Surrogate-model predictions

## monoclinic HfO2, P on the Hf site paired with W substituting for Hf
ML-predicted HSE06 results
complex binding energy, P_Hf(-3) + W_Hf(-1) → P_Hf–W_Hf(-4): -0.08 eV